Surrogate-model predictions

According to surrogate r²SCAN+rVV10, the Fm-3m Co(100)/I4/m Zr5Te4(110) interface has an interface separation energy of 1.89 J/m2. At the surrogate r²SCAN+rVV10 level, the P6_3/mmc Ti(0001)/P-3m1 SrZn2P2(0001) interface (remark: this method failed a lab check: work of separation) shows an interface separation energy of 2.62 J/m2. According to surrogate r²SCAN+rVV10, the P-6m2 WC(11-20)/R-3m La2GeI2(0001) interface (remark: this method failed a lab check: work of separation) has an interface separation energy of 0.57 J/m2. According to surrogate r²SCAN+rVV10, the I4/mmm NbPd3(112)/P6_3/mmc WSe2(0001) interface (remark: this method failed a lab check: work of separation) has an interface separation energy of 1.11 J/m2.